Calculated results with some random noise added

HfO2 [Pca21], Ti on Hf's site next to interstitial O by approximate HSE06 (remark: the host may rearrange around Ti_Hf(+2); the host may rearrange around O_i(+2)) => pair binding energy for a Fermi level at the host's own trapped hole's level -0.12 eV
zinc-blende GaAs, nearest-neighbor pair of Si in place of one Ga atom and S replacing an As atom by approximate HSE06 => binding energy (positive if they attract) (S_As(+1) + Si_Ga(+1) + 2 e⁻ → S_As–Si_Ga(0)) -0.05 eV